Rough figures, taken from calculations and perturbed at random

crystal; space group; case; theory; remark; result
monoclinic HfO2; -; interstitial Cu (Cu_i) diffusion, charge state +1; approximate HSE06 hybrid DFT; -; Em in the (1 0 0) plane 1.78 eV
3C-SiC; -; interstitial Pt (Pt_i) diffusion, charge state +2; approximate HSE06 hybrid DFT; -; barrier to long-range migration in three dimensions 2.45 eV
β-Ga2O3; C2/m; complex of a C atom occupying an O lattice site and a Mg atom occupying a Ga lattice site; approximate HSE06 hybrid DFT; the host may rearrange around C_O–Mg_Ga(+1); ε(0/+) − Ev 3.2 eV
Si; Fd-3m; O migration by the interstitial mechanism, diamond-cubic, charge 0; approximate HSE06 hybrid DFT; At the highest saddle the closed shell isn't the lowest electronic state; barrier to long-range migration in three dimensions 3.11 eV
monoclinic ZrO2; P21/c; Ge on Zr's site next to N on O's site; approximate HSE06 hybrid DFT; -; pair binding energy for Ge_Zr⁰ + N_O⁺ ⇌ (Ge_Zr–N_O)⁺ (> 0 is attractive) 1.38 eV
α-Al2O3; R-3c; Zn on Al's site next to a vacancy of O; approximate HSE06 hybrid DFT; -; ε(−/0) − Ev 3.72 eV
α-quartz SiO2; P3221; complex of an As atom occupying a Si lattice site and a Ga atom occupying a Si lattice site; approximate HSE06 hybrid DFT; -; pair binding energy for neutral pair from neutral constituents (> 0 is attractive) 4.86 eV
β-Si3N4; -; interstitial Ag (Ag_i) diffusion, charge state +1; approximate r2SCAN meta-GGA; -; Em along [0 0 1] 0.39 eV
ordered ferroelectric HfZrO4; -; interstitial Mn (Mn_i) diffusion, charge state 0, unpaired electrons: 1; approximate r2SCAN meta-GGA; "If the spin changes on the way, to 3 unpaired electrons, the barrier in r2SCAN could be as low as 1.76 eV; If the spin changes on the way, to 3 unpaired electrons, the barrier in HSE06 could be as low as 1.50 eV"; Em along [1 0 0] 2.34 eV
wurtzite GaN; P63mc; complex of a Cd atom occupying a Ga lattice site and a Ga interstitial; approximate HSE06 hybrid DFT; -; pair binding energy for Fermi level in the middle of the gap (> 0 is attractive) 2.25 eV
bixbyite In2O3; -; interstitial N (N_i) diffusion, charge state +3; approximate r2SCAN meta-GGA; -; barrier to long-range migration in three dimensions 1.22 eV
2H-WSe2; -; complex of a Cl atom occupying a Se lattice site and a Re atom occupying a W lattice site; approximate HSE06 hybrid DFT; the donor level of Re_W is probably too deep; pair binding energy for neutral pair from neutral constituents (> 0 is attractive) 1.23 eV